# Predictions of a model fitted to DFT (not calculations)

Task: estimate the ML-r²SCAN+U result for La2V3Br6Cl3 (P21).
Answer: electron effective mass along the c axis 11.3 m_0